Machine-learning estimates, not calculations

Fd-3m YPt2(110) on R-3m RbLaS2(10-14) was studied in estimated r²SCAN+rVV10 (remark: this method failed a lab check: work of separation), where its work of separation equals 1.26 J/m². TiRu(110) on In(001) was studied in estimated r²SCAN+rVV10, where its work of separation equals 2.74 J/m². Within estimated r²SCAN+rVV10, Pm-3m SrHg(111) on Fd-3m ZrW2(111) is found to have a work of separation of 2.95 J/m². Ni(110) on Co₂AlSi₂(0001) was studied in estimated r²SCAN+rVV10, where its work of separation equals 4.79 J/m². Na(110) on PbF2(111) (fluorite structure) was studied in estimated r²SCAN+rVV10 (remark: this method failed a lab check: a work of adhesion's change between two substrates), where its work of separation equals 0.92 J/m². Within estimated r²SCAN+rVV10, P4/mmm TiAl(001) on F-43m NiMnSb(110) is found to have a work of separation of 3.68 J/m². Within estimated r²SCAN+rVV10, AlInAs₂(100) [zincblende (110)] on BaTiF₆(011̄2) is found to have a work of separation of 0.62 J/m². ZnTiO₃(0001) on PrN(100) was studied in estimated r²SCAN+rVV10, where its work of separation equals 1.46 J/m². Within estimated r²SCAN+rVV10, RuB₂(001) on Pd₅B₂(100) is found to have a work of separation of 3.55 J/m². Within estimated r²SCAN+rVV10, Ag₃AsS₃(112̄0) on Ba₂HfS₄(110) is found to have a work of separation of 0.81 J/m². Within estimated r²SCAN+rVV10, TmAu(110) on NbAu₂(101̄0) is found to have a work of separation of 3.38 J/m². Within estimated r²SCAN+rVV10, Pm-3m HoMg(100) on Fm-3m LiI(100) (remark: this method failed a lab check: work of separation) is found to have a work of separation of 0.58 J/m². Al(111) on Co₂Al₉(101) was studied in estimated r²SCAN+rVV10, where its work of separation equals 2.6 J/m². Hf₂Ge(112) on CaAl₄O₇(100) was studied in estimated r²SCAN+rVV10 (remark: this method failed a lab check: work of separation), where its work of separation equals 1.63 J/m². Within estimated r²SCAN+rVV10, MgAl₂O₄(100) on LiOH(001) is found to have a work of separation of 0.35 J/m². Within estimated r²SCAN+rVV10, Ti₂O(0001) on Cu(100) is found to have a work of separation of 4.23 J/m².